Estimates, from a fitted model

For each compound: ML-estimated work function [electron volts]; ML-estimated heat of formation [eV/atom]; ML-estimated volume per atom [Å³]; ML-estimated highest phonon frequency [cm⁻¹]
Ba₀.₄Ca₀.₆B₆ is 3.01 -0.46 10.53 1212
PrGa6 is 3.98 -0.38 19.89 257
Nd0.25Pr0.75 is 3.04 -0.07 34.2 121
STe2 is 4.98 0.01 29.5 272
CoGe₂ (Fm3̄m, #225) is 4.73 -0.12 14.67 245
ZrS₀.₃₇Se₁.₆₃ is 5.29 -1.56 24.6 300
Bi₂S₂.₉₉O₀.₀₁ is 5.08 -0.30 25.0 309
AlLiGe₄O₁₀ is 5.62 -2.26 12.39 1029
Pr0.5Ca0.5B5.87 is 2.82 -0.44 9.74 1166
CuBiV₂Se₆ (P3̄1c, #163) is 5.14 -0.56 22.5 319
S₂Co₂O₇ is 5.41 -1.48 11.48 1201
Co₂Si₃ is 4.88 -0.39 12.14 422
MgAl₆ is 4.11 -0.02 17.69 334
AgNdGe is 3.60 -0.69 21.8 199
Al₃Te₄ is 4.69 -0.66 31.7 390
CeAg₀.₇₉Au₀.₂₁Sb₂ is 4.13 -0.77 25.6 165